A fitted model's guesses for possibly hypothetical materials.

Within ML-r2SCAN meta-GGA, a (0001) slab of Pd3Ni (P6_322) is found to have a tensile surface stress averaged over directions of 1.82 N/m.

Within ML-r2SCAN with HSE06 band edges, an Y_i center in YSF (P2_1/m) (at the defect's most favorable μ limit) (remark: further charges may be stable) is found to have a formation energy with Fermi level at valence band top (charge +2) of -1.42 eV.

Within ML-r2SCAN+rVV10, Er12SnGe8Te16 (P4_2/mnm) is found to have a formation energy with spin-orbit coupling of -1.16 eV/atom.

YbAu2Sn2 (I4/mmm) was studied in ML-r2SCAN meta-GGA, where its cohesive energy with spin-orbit coupling equals 3.59 eV/atom.